Estimates for ideal, clean interfaces

cubic MgSe (100) covered by CuAu-I-type MnPt (110) / ML-estimated r²SCAN+rVV10 (remark: this method failed a lab check: work of separation) / interfacial work of separation: 1.21 J/m^2
cubic CdF2 (111) covered by hexagonal NbSe2 (0001) / ML-estimated r²SCAN+rVV10 (remark: this method failed a lab check: work of separation) / interfacial work of separation: 0.28 J/m^2
monoclinic ZrS3 (001) covered by ζ-Fe2N-type V2C (110) / ML-estimated r²SCAN+rVV10 (remark: this method failed a lab check: work of separation) / interfacial work of separation: 4.32 J/m^2
P42/mnm RuO2(100) on P-3m1 CaMg2Sb2(0001) / ML-estimated r²SCAN+rVV10 (remark: this method failed a lab check: work of separation) / interfacial work of separation: 1.69 J/m^2
rutile-type RuO2 (100) covered by orthorhombic BaAg2 (011) / ML-estimated r²SCAN+rVV10 / interfacial work of separation: 2.06 J/m^2
hexagonal VB2 (10-12) covered by cubic ScAl3 (110) / ML-estimated r²SCAN+rVV10 / interfacial work of separation: 3.69 J/m^2
cubic YPd3 (111) covered by tetragonal HfH2 (101) / ML-estimated r²SCAN+rVV10 / interfacial work of separation: 2.73 J/m^2
I4/mmm In(001) on Fm-3m ZrB12(100) / ML-estimated r²SCAN+rVV10 / interfacial work of separation: 2.02 J/m^2
face-centered cubic Pb (111) covered by tetragonal Nb5Te4 (110) / ML-estimated r²SCAN+rVV10 / interfacial work of separation: 0.57 J/m^2
orthorhombic GeS (100) covered by cubic LaZn (110) / ML-estimated r²SCAN+rVV10 (remark: this method failed a lab check: work of separation) / interfacial work of separation: 1.19 J/m^2
rhombohedral Ti2O3 (11-20) covered by tetragonal Sn (110) / ML-estimated r²SCAN+rVV10 / interfacial work of separation: 0.95 J/m^2
body-centered cubic V (111) covered by cubic RuAl (111) / ML-estimated r²SCAN+rVV10 / interfacial work of separation: 8.05 J/m^2